# Surrogate-model predictions for known or invented materials (not simulated directly)

Calculations on F6NiY in P-1 with ML-HSE yield an estimated energy band gap of 3.10 eV.

Calculations on CsLaO2 in C2/c with ML-DD-RSH-CAM with spin-orbit coupling yield an estimated energy band gap of 5.66 eV.

With ML-HSE, we obtain for Cl8Fe2Tl3 in P-1 an estimated energy band gap of 0.14 eV.

With ML-HSE, we obtain for MgN4SrTiZr in I4cm an estimated energy band gap of 1.71 eV.

Calculations on BiFMg16O31Si7 in Pm with ML-PBE0 yield an estimated energy band gap of 5.67 eV.

With ML-HSE, we obtain for Cl26Co3MnNaW4 in Cm an estimated energy band gap of 0.81 eV.

With ML-G0W0 with spin-orbit coupling, we obtain for lanthanum tetraphosphate (La2P4O13) in C222_1 an estimated energy band gap of 9.11 eV.

Calculations on Cs2Hg2SSe4Zr in C2/m with ML-HSE yield an estimated energy band gap of 1.78 eV.

Calculations on Sc3Se2Te2Zr in P3m1 with ML-HSE yield an estimated energy band gap of 0.00 eV.

With ML-HSE, we obtain for RuOs3O8 in Immm an estimated energy band gap of 0.06 eV.

With ML-HSE, we obtain for FrKRuBr6 in P-1 an estimated energy band gap of 1.47 eV.

Calculations on Y4Re4O11 in Pmn21 with ML-DD-RSH-CAM with spin-orbit coupling yield an estimated energy band gap of 1.87 eV.

Calculations on Mo2STe3 in P6_3/mmc with ML-HSE yield an estimated energy band gap of 0.91 eV.

Calculations on LiSc3O4I2 in Amm2 with ML-HSE yield an estimated energy band gap of 3.35 eV.

With ML-DD-r2SCANH with spin-orbit coupling, we obtain for BeCoO4Rh in Imma an estimated energy band gap of 3.00 eV.

Calculations on rubidium auride (RbAu) in F-43m with ML-HSE yield an estimated energy band gap of 2.97 eV.

Calculations on Cd2Cs3Se6V in C2/c with ML-G0W0 with spin-orbit coupling yield an estimated energy band gap of 2.13 eV.

With ML-HSE, we obtain for Al3AsBaF12O2 in Cmcm an estimated energy band gap of 6.78 eV.

Calculations on Cs2F12FrK3Mg3 in I4mm with ML-HSE yield an estimated energy band gap of 8.14 eV.

With ML-HSE, we obtain for Al12Ca7O24Se2Zn in R3m an estimated energy band gap of 4.21 eV.

Calculations on LiTe2Zr in P-3m1 with ML-HSE yield an estimated energy band gap of 0.00 eV.

With ML-HSE, we obtain for AgBr6Hg2Na in R-3 an estimated energy band gap of 2.37 eV.

Calculations on CrMoO6 in Pm with ML-HSE yield an estimated energy band gap of 2.98 eV.

Calculations on calcium scandium oxide (CaSc2O4) in P-6 with ML-HSE yield an estimated energy band gap of 4.77 eV.

With ML-HSE, we obtain for Be3CoSe4 in I-42m an estimated energy band gap of 2.89 eV.

Calculations on Ba4Ca2Cd3Te3O18 in P-42m with ML-HSE yield an estimated energy band gap of 3.22 eV.

With ML-HSE, we obtain for CsI8In2Rb in R-3 an estimated energy band gap of 3.46 eV.

With ML-HSE, we obtain for BiFe2Nb2Sb in Pm an estimated energy band gap of 1.13 eV.

Calculations on P2PdSn4 in P2/m with ML-HSE yield an estimated energy band gap of 0.00 eV.

Calculations on KBa2AlO4 in Pnma with ML-HSE yield an estimated energy band gap of 5.29 eV.

Calculations on SrCaBe2O4 in Cmmm with ML-HSE yield an estimated energy band gap of 5.48 eV.

With ML-HSE, we obtain for Bi2CeSe6Tl3 in C2/m an estimated energy band gap of 1.27 eV.